Estimated by a model fitted to DFT

Formula, Theory, Remark, Result
Fm-3m Pd(110) on Pm-3m BaNbO3(100), ML-estimated r2SCAN+rVV10, -, work per unit area to separate the interface into two free surfaces 2.6 J/m^2
cubic K2Se(110) on a cubic FeSi(110) substrate, ML-estimated r2SCAN+rVV10, -, work per unit area to separate the interface into two free surfaces 0.9 J/m^2
Fm-3m YP(100) on C2/m HgCdO2(010), ML-estimated r2SCAN+rVV10, this method failed a lab check: work of separation, work per unit area to separate the interface into two free surfaces 1.3 J/m^2
rock-salt HoS(100) on a rock-salt KF(100) substrate, ML-estimated r2SCAN+rVV10, this method failed a lab check: work of separation, work per unit area to separate the interface into two free surfaces 0.8 J/m^2
TeO2(101) with a Co(0001) overlayer, ML-estimated r2SCAN+rVV10, this method failed a lab check: a work of adhesion's change between two substrates, reversible work per unit area to separate the interface into two free surfaces 1.4 J/m^2
cubic Ca3BiN(110) on a cubic AlP(110) substrate, ML-estimated r2SCAN+rVV10, -, work per unit area to separate the interface into two free surfaces 0.9 J/m^2
cubic CdTe(110) on a rhombohedral CdCN2(11-20) substrate, ML-estimated r2SCAN+rVV10, -, work per unit area to separate the interface into two free surfaces 0.4 J/m^2
Sc-terminated ScB2(0001) with a Ni(111) overlayer, ML-estimated r2SCAN+rVV10, "this method has passed no lab check, and failed one on pairs that react", reversible work per unit area to separate the interface into two free surfaces 4.5 J/m^2
hexagonal CuS(0001) on a monoclinic Pt5Se4(001) substrate, ML-estimated r2SCAN+rVV10, -, work per unit area to separate the interface into two free surfaces 1 J/m^2
hexagonal Sr(0001) on a hexagonal Ti5Si3(10-10) substrate, ML-estimated r2SCAN+rVV10, -, work per unit area to separate the interface into two free surfaces 1.9 J/m^2
hexagonal YCu5(10-10) on a monoclinic As2Te3(001) substrate, ML-estimated r2SCAN+rVV10, this method failed a lab check: work of separation, work per unit area to separate the interface into two free surfaces 2.2 J/m^2
cubic LaH2(110) on a hexagonal V2AlC(0001) substrate, ML-estimated r2SCAN+rVV10, -, work per unit area to separate the interface into two free surfaces 1.5 J/m^2
C49 ZrSi2(010) on a tetragonal Hf2Si(101) substrate, ML-estimated r2SCAN+rVV10, -, work per unit area to separate the interface into two free surfaces 3.6 J/m^2
tetragonal Cr5B3(112) on a cubic MgPd(100) substrate, ML-estimated r2SCAN+rVV10, -, work per unit area to separate the interface into two free surfaces 3.7 J/m^2
Fd-3m ZrW2(100) on P4/nmm WO3(001), ML-estimated r2SCAN+rVV10, this method failed a lab check: work of separation, work per unit area to separate the interface into two free surfaces 3.2 J/m^2
Fm-3m Pt(111) on I4/mcm W5Si3(100), ML-estimated r2SCAN+rVV10, -, work per unit area to separate the interface into two free surfaces 4.3 J/m^2
cubic SrMg(100) on a CsCl-type TbZn(111) substrate, ML-estimated r2SCAN+rVV10, -, work per unit area to separate the interface into two free surfaces 1.7 J/m^2
wolframite InNbO4(010) on a hexagonal CaIn2P2(0001) substrate, ML-estimated r2SCAN+rVV10, -, work per unit area to separate the interface into two free surfaces 1.7 J/m^2
cubic ScPt3(100) on a fcc Au(100) substrate, ML-estimated r2SCAN+rVV10, -, work per unit area to separate the interface into two free surfaces 3.9 J/m^2
fcc Pt(111) on a fcc Al(100) substrate, ML-estimated r2SCAN+rVV10, -, work per unit area to separate the interface into two free surfaces 4.9 J/m^2
cubic Si(110) on an orthorhombic K2Se3(100) substrate, ML-estimated r2SCAN+rVV10, -, work per unit area to separate the interface into two free surfaces 1.1 J/m^2
tetragonal CuInSe2(103) on an orthorhombic OsAs2(010) substrate, ML-estimated r2SCAN+rVV10, -, work per unit area to separate the interface into two free surfaces 1.1 J/m^2
tetragonal TiAl(001) on a cubic InAs(110) substrate, ML-estimated r2SCAN+rVV10, this method failed a lab check: work of separation, work per unit area to separate the interface into two free surfaces 2.8 J/m^2
R-3c TeO3(0001) on C2/m As2Te3(100), ML-estimated r2SCAN+rVV10, -, work per unit area to separate the interface into two free surfaces 1.4 J/m^2